Crystal & Symmetry & Case & Method & Remark & Result \\
\hline
ScAsTiO6 & #9 & - & ML-r2SCAN+U & - & formation enthalpy -2.8 eV per atom \\
bilayer Bi2Te2S & - & - & ML-r2SCAN+rVV10 & this method failed a lab check & interfacial work of separation 0.29 J/m2 \\
Sr3Cr2Pb3O12 & #61 & - & ML-r2SCAN+U & without LO-TO splitting & maximum zone-center phonon frequency (no LO-TO splitting) 774 cm⁻¹ \\
Ga2WN4 & #63 & - & ML-DFT-r2SCAN & - & estimated energy band gap 1.0 eV \\
niobium nitride (10-11) [P-6m2]/strontium zinc oxide (001) [Pnma] interface & - & - & ML-r2SCAN+rVV10 with HSE06 band edges & this method failed a lab check & n-type barrier height 0.4 eV \\
c-BN(001) contacted by YIn3 & - & - & ML-DFT-r2SCAN & - & interface energy 3.5 J/m2 \\
Al3SbO6 & #155 & - & ML-DFT-HSE06 & - & estimated energy band gap 4.6 eV \\
Y3Al11Se2S18 & #194 & - & ML-DFT-r2SCAN & - & estimated energy band gap 1.1 eV \\
SiLaScOxNy glass (Si:La:Sc = 70:24:6, O:N = 70:30) & - & - & an ML model of a learned potential & - & mass density ρm 3.8 g/cm3 \\
Ca3Ru2O9 (010) surface & #2 & from the bulk band edges & ML-DFT-r2SCAN & - & E_vac − E_VBM 5.5 eV \\
sodium tantalate/potassium tantalate heterojunction, coherently strained to (001)-oriented AgSbO3 & - & - & an ML model of a dielectric-dependent hybrid + spin-orbit coupling & this method failed a lab check & valence band step from KTaO3 to NaTaO3 -0.1 eV \\
InAlAs2(001) contacted by Ru2Si & - & - & ML-DFT-r2SCAN & - & interface energy 1.1 J/m2 \\
monolayer zirconium trisulfide/zirconium nitride (100) & - & - & ML-r2SCAN+rVV10 with HSE06 band edges & this method failed a lab check & n-type barrier height 0.2 eV \\
Y3TlS6 & Cmc21 & - & ML-DFT-r2SCAN & - & high-frequency dielectric constant 6.6 \\
(ClH4)4(CO3)(HCO3)2·H2O & #42 & - & ML-r2SCAN+rVV10 & - & hole mass 12 mₑ \\
6H-SiC(0001) contacted by zirconium monohydride & - & - & ML-r2SCAN with HSE06 band edges & this method failed a lab check & n-type barrier height 0.7 eV \\
amorphous Al56Ta33Li11 oxide & - & - & ML-DFT-r2SCAN & a learned potential made the glass & low-frequency dielectric constant 12 \\
gallium nitride (000-1) contacted by ruthenium aluminide & - & - & ML-r2SCAN with HSE06 band edges & this method failed a lab check & n-type barrier height 1.2 eV \\
NH3 & P213 & - & ML-r2SCAN and r2SCAN+rVV10 & - & static dielectric constant κ 3.9 \\
TbRuCu (001) surface & #74 & - & ML-DFT-r2SCAN & - & E_vac − EF 3.4 eV \\
Y3Hf2In4 & #225 & - & ML-DFT-r2SCAN & - & estimated energy band gap 0.0 eV \\
Ga0.6875In0.3125As/GaP0.0625As0.9375 heterojunction, coherently strained to (001)-oriented CdS & - & - & ML-HSE06 + spin-orbit coupling & this method failed a lab check & valence band step from GaAs0.9375P0.0625 to In0.3125Ga0.6875As -0.1 eV \\
KSr4B3N6 & Im-3m & at 300 K & ML-DFT-r2SCAN & - & lattice thermal conductivity κ_pure of isotopically pure material 3 W/m·K \\
Mg9Bi10Sb2 & #51 & neutral Mg vacancy (VMg), Mg-rich & ML-DFT-r2SCAN & - & defect formation enthalpy ΔHf 1.1 eV \\